Calculated results with some random noise added

When a Cd–Li defect pair (Cd_Ga–Liᵢ) in wurtzite GaN is calculated with approximate HSE, the transition level below conduction band (+1/0) is 3.88 eV. When an Al–F defect pair (Al_Zr–F_O) in HfZrO₄ (space group Pc) (ordered alloy) is calculated with approximate HSE, the transition level below conduction band (+1/0) is 4.37 eV. We ran approximate HSE on a substitutional Zn atom in diamond cubic Si (space group Fd3̄m) and found that its transition level below conduction band (0/-1) is 0.68 eV. We ran approximate HSE on a Hf–H defect pair (Hf_Si–Hᵢ) in alpha-quartz SiO₂ (space group P3₂21) and found that its transition level below conduction band (+1/-1) is 2.61 eV. We ran approximate HSE on La on Al's site in α-Al2O3 (space group R-3c) and found that its transition level below conduction band (+2/+1) is 7.73 eV.